formula & space group & theory & remark & estimated E$_g$ [eV] \\
\hline
rhombohedral Sr$_3$Ag$_8$Bi & R3m, #160 & ML-r2SCAN meta-GGA & - & 0.00 \\
ZrTi2N4 & C2/c & ML-r2SCANh & - & 1.23 \\
Mg3ZnGa4Sb4Se4 & P4/mbm & ML-r2SCAN+rVV10 & - & 0.15 \\
tetragonal PbGa$_5$Te$_4$ & I$\bar{4}$, #82 & ML-r2SCAN+rVV10 & - & 0.00 \\
Ca3NdZn12Ge3Bi & Cm & ML-r2SCAN meta-GGA & 4f levels left out & 0.00 \\
tetragonal Ba$_4$H$_4$ICl$_3$ & P4mm, #99 & ML-r2SCAN+rVV10 & - & 3.60 \\
monoclinic La$_2$Mg$_2$Si$_7$O$_{19}$ & P2, #3 & ML-r2SCAN meta-GGA & - & 5.30 \\
monoclinic KRbY$_2$O$_4$ & C2/m, #12 & ML-r2SCAN+rVV10 & - & 4.30 \\